Surrogate-model predictions

Compound & Symmetry & System & Method & Remark & Result \\
\hline
wurtzite GaN & - & substitutional Ti on the Ga site next to substitutional W on the Ga site & ML-estimated HSE & shallow levels aren't counted & transition level above valence band (+2/+1) 2.27 eV \\
m-ZrO2 & - & substitutional Hf on the Zr site next to an interstitial Ni atom & surrogate HSE & - & binding energy (positive if they attract) (Fermi level at mid-gap) 0 eV \\
B4 ZnO & - & substitutional Ag on the Zn site next to substitutional B on the Zn site & ML-HSE & - & binding energy (positive if they attract) (Ag_Zn(-1) + B_Zn(+1) → Ag_Zn–B_Zn(0)) 0.78 eV \\
β-Ga2O3 & C2/m & Cl on O's site next to Sr on Ga's site & estimated HSE & - & binding energy (positive if they attract) (Cl_O(+1) + Sr_Ga(0) → Cl_O–Sr_Ga(+1)) 0.25 eV \\
ordered Hf0.5Zr0.5O2 & No. 7 & substitutional C on the O site next to an interstitial Be atom, alloy with ordered site occupancy & ML-predicted HSE & shallow levels aren't counted & transition level above valence band (+6/+2) 2.51 eV \\
HfO2 & No. 14 & Fe_i diffusion, monoclinic, q = 0 & estimated r²SCAN & - & migration barrier 2.28 eV \\
Si & No. 227 & diffusion of the Ba_Si-V_Si complex, diamond-cubic, q = -4 & surrogate HSE & - & migration barrier 2.71 eV \\
β-SiC & - & substitutional Bi on the C site next to substitutional S on the C site & estimated HSE & shallow levels aren't counted & transition level above valence band (+3/+2) 1.39 eV \\
w-AlN & - & substitutional As on the N site next to an Al-site vacancy & estimated HSE & - & binding energy (positive if they attract) (As_N(0) + v_Al(-1) → As_N–v_Al(-1)) 3.72 eV \\
α-Al2O3 & No. 167 & substitutional Ga on the Al site next to substitutional Ta on the Al site & ML-HSE & shallow levels aren't counted & transition level above valence band (-2/-3) 7.92 eV \\
rutile GeO2 & - & substitutional Ti on the Ge site next to an O-site vacancy & estimated HSE & - & binding energy (positive if they attract) (Ti_Ge(0) + v_O(+2) → Ti_Ge–v_O(+2)) 0.03 eV \\
2H-MoS2 & P63/mmc & Sn on Mo's site next to interstitial Cl & estimated HSE & - & binding energy (positive if they attract) (Sn_Mo(-1) + Cl_i(+1) → Sn_Mo–Cl_i(0)) 0.85 eV \\
α-quartz SiO2 & P3221 & C on Si's site next to interstitial C & ML-HSE & - & binding energy (positive if they attract) (between neutral defects) 2.35 eV \\
C & No. 227 & substitutional P next to substitutional Pt & estimated HSE & shallow levels aren't counted & transition level above valence band (0/-1) 2.99 eV \\
diamond-cubic Ge & - & substitutional C next to substitutional Te & ML-predicted HSE & - & binding energy (positive if they attract) (C_Ge(0) + Te_Ge(+2) + 2 e⁻ → C_Ge–Te_Ge(0)) 0.42 eV \\
rhombohedral LaAlO3 & R-3c & C on La's site next to interstitial Na & ML-HSE & - & binding energy (positive if they attract) (C_La(-4) + Na_i(+1) → C_La–Na_i(-3)) 1.78 eV \\